Machine-learning estimates, not calculations

compound & space group & case & theory & remark & result \\
\hline
4H-CSi & P63mc & beryllium substituting for carbon next to germanium substituting for silicon (Be_C–Ge_Si) & estimated HSE06 hybrid DFT & shallow levels aren't counted & (0/−1) level's depth below the conduction band minimum 2.16 eV \\
c-AsB & - & sodium substituting for boron next to silicon substituting for arsenic (Na_B–Si_As) & ML-HSE06 hybrid DFT & shallow levels aren't counted & (0/−1) level's depth below the conduction band minimum 1.44 eV \\
zinc-blende GaP & F-43m & manganese substituting for gallium next to interstitial hydrogen (Mn_Ga–H_i) & estimated HSE06 hybrid DFT & shallow levels aren't counted & (0/−1) level's depth below the conduction band minimum 0.63 eV \\
θ-Al2O3 & C2/m & Br on O's site next to In on Al's site & ML-estimated HSE06 hybrid DFT & shallow levels aren't counted & (+1/−1) level's depth below the conduction band minimum 0.67 eV \\
zircon-type HfO4Si & - & chlorine substituting for oxygen next to manganese substituting for silicon (Cl_O–Mn_Si) & surrogate HSE06 hybrid DFT & shallow levels aren't counted & (+2/+1) level's depth below the conduction band minimum 5.91 eV \\
beta-N4Si3 & - & barium substituting for silicon next to phosphorus substituting for nitrogen (Ba_Si–P_N) & ML-HSE06 hybrid DFT & shallow levels aren't counted & (+1/0) level's depth below the conduction band minimum 4.32 eV \\
wurtzite GaN & - & hafnium substituting for gallium next to interstitial hydrogen (Hf_Ga–H_i) & surrogate HSE06 hybrid DFT & shallow levels aren't counted & (+2/0) level's depth below the conduction band minimum 1.1 eV \\
alpha-SnO & P4/nmm & Mg on Sn's site next to Zn on Sn's site & ML-predicted HSE06 hybrid DFT & shallow levels aren't counted & (−1/−2) level's depth below the conduction band minimum 0.15 eV \\
beta-Ga2O3 & - & lithium substituting for gallium next to interstitial vanadium & ML-predicted HSE06 hybrid DFT & shallow levels aren't counted & (0/−1) level's depth below the conduction band minimum 0.1 eV \\
C & Fd-3m & B on C's site next to Si on C's site & ML-estimated HSE06 hybrid DFT & shallow levels aren't counted & (0/−1) level's depth below the conduction band minimum 3.64 eV \\
alpha-quartz O2Si & - & interstitial chromium next to interstitial lithium (Cr_i–Li_i) & ML-estimated HSE06 hybrid DFT & shallow levels aren't counted & (+2/+1) level's depth below the conduction band minimum 4.39 eV \\
monoclinic HfO2 & - & interstitial copper next to interstitial nickel (Cu_i–Ni_i) & surrogate HSE06 hybrid DFT & shallow levels aren't counted & (+1/−1) level's depth below the conduction band minimum 0.97 eV \\
zinc-blende InP & - & arsenic substituting for indium next to cadmium substituting for indium (As_In–Cd_In) & ML-estimated HSE06 hybrid DFT & shallow levels aren't counted & (+1/0) level's depth below the conduction band minimum 0.45 eV \\
monoclinic GaInO4Zn & P2/m & lanthanum substituting for zinc next to sodium substituting for zinc (La_Zn–Na_Zn), alloy with ordered site occupancy & ML-estimated HSE06 hybrid DFT & shallow levels aren't counted & (+1/0) level's depth below the conduction band minimum 2.8 eV \\
baddeleyite (O2Zr) & - & oxygen on the zirconium site next to interstitial manganese (O_Zr–Mn_i) & surrogate HSE06 hybrid DFT & shallow levels aren't counted & (−4/−5) level's depth below the conduction band minimum 0.16 eV \\
bixbyite In2O3 & - & carbon substituting for indium next to tungsten substituting for indium (C_In–W_In) & estimated HSE06 hybrid DFT & shallow levels aren't counted & (+3/+2) level's depth below the conduction band minimum 0.22 eV \\
2H-Se2W & P63/mmc & iron substituting for tungsten next to magnesium substituting for tungsten (Fe_W–Mg_W) & ML-predicted HSE06 hybrid DFT & shallow levels aren't counted & (−1/−2) level's depth below the conduction band minimum 0.62 eV \\
wurtzite AlN & P63mc & Ca on Al's site next to Cl on N's site & surrogate HSE06 hybrid DFT & shallow levels aren't counted & (0/−1) level's depth below the conduction band minimum 0.31 eV \\
diamond cubic Si & - & substitutional sulfur dopant next to interstitial vanadium & ML-HSE06 hybrid DFT & shallow levels aren't counted & (+1/0) level's depth below the conduction band minimum 0.22 eV \\
zincite (OZn) & - & arsenic substituting for oxygen next to tin substituting for zinc (As_O–Sn_Zn) & ML-HSE06 hybrid DFT & shallow levels aren't counted & (+2/+1) level's depth below the conduction band minimum 2.08 eV \\
hexagonal La2O3 & P-3m1 & calcium substituting for lanthanum next to cadmium substituting for lanthanum (Ca_La–Cd_La) & ML-predicted HSE06 hybrid DFT & shallow levels aren't counted & (−2/−4) level's depth below the conduction band minimum 0.2 eV \\
2H-WS2 & P63/mmc & Al on W's site next to Mn on W's site & ML-estimated HSE06 hybrid DFT & shallow levels aren't counted & (0/−1) level's depth below the conduction band minimum 1.3 eV \\
cubic Y2O3 & Ia-3 & As on O's site next to Zr on Y's site & ML-estimated HSE06 hybrid DFT & shallow levels aren't counted & (+6/+4) level's depth below the conduction band minimum 4.84 eV \\
rutile O2Ti & P42/mnm & interstitial copper next to interstitial lithium (Cu_i–Li_i) & surrogate HSE06 hybrid DFT & shallow levels aren't counted & (+3/+2) level's depth below the conduction band minimum 1.75 eV \\
zinc-blende GaSb & F-43m & Ca on Ga's site next to a vacancy of Ga & estimated HSE06 hybrid DFT & shallow levels aren't counted & (−2/−3) level's depth below the conduction band minimum 0.19 eV \\
h-BN & P63/mmc & Ni on B's site next to interstitial N & ML-HSE06 hybrid DFT & shallow levels aren't counted & (−3/−4) level's depth below the conduction band minimum 0.14 eV \\
cubic MgO & Fm-3m & germanium substituting for magnesium next to titanium substituting for magnesium (Ge_Mg–Ti_Mg) & ML-HSE06 hybrid DFT & shallow levels aren't counted & (−1/−2) level's depth below the conduction band minimum 0.49 eV \\
rutile SnO2 & P42/mnm & Nb on Sn's site next to S on O's site & ML-predicted HSE06 hybrid DFT & shallow levels aren't counted & (+3/+1) level's depth below the conduction band minimum 1.78 eV \\
zinc-blende SeZn & F-43m & iron substituting for zinc next to interstitial carbon (Fe_Zn–C_i) & ML-estimated HSE06 hybrid DFT & shallow levels aren't counted & (+1/0) level's depth below the conduction band minimum 1.76 eV \\